ML estimates for materials that may not exist:

When Ca2NiTeMo2O12 (C2/m) is calculated with ML-r2SCAN+U (remark: without LO-TO splitting), the highest Γ-point phonon frequency is 871 1/cm.
When Ba2Ge2O7Sr (No. 113) is calculated with ML-r²SCAN (remark: without LO-TO splitting), the highest Γ-point phonon frequency is 824 1/cm.
When GaGe3N5 (No. 194) is calculated with ML-B3LYP (remark: without LO-TO splitting), the highest Γ-point phonon frequency is 966 1/cm.
We ran ML-r2SCAN+rVV10 on GeIrSe4 (No. 12) (remark: without LO-TO splitting) and found that its highest Γ-point phonon frequency is 262 1/cm.
When calcium metatantalate (No. 80) is calculated with ML-r²SCAN (remark: without LO-TO splitting), the highest Γ-point phonon frequency is 896 1/cm.
We ran ML-r²SCAN on Mg2Pd3Sb3Ta (No. 9) (remark: without LO-TO splitting) and found that its highest Γ-point phonon frequency is 250 1/cm.
We ran ML-r2SCAN+rVV10 on disodium tellurite (No. 15) (remark: without LO-TO splitting) and found that its highest Γ-point phonon frequency is 772 1/cm.
We ran ML-r2SCAN+U on magnesium chromate (No. 186) (remark: without LO-TO splitting) and found that its highest Γ-point phonon frequency is 1041 1/cm.
We ran ML-PBEsol+U on AlAu6BaS10Ti4 (No. 2) (remark: without LO-TO splitting) and found that its highest Γ-point phonon frequency is 412 1/cm.
When BaCuO7P2 (No. 14) is calculated with ML-r²SCAN (remark: without LO-TO splitting), the highest Γ-point phonon frequency is 1204 1/cm.
When Si2V2O5(SeO3)2 (P21/m) is calculated with ML-r2SCAN+U (remark: without LO-TO splitting), the highest Γ-point phonon frequency is 1124 1/cm.
We ran ML-r²SCAN on Al8CuSi4Y3 (No. 11) (remark: without LO-TO splitting) and found that its highest Γ-point phonon frequency is 421 1/cm.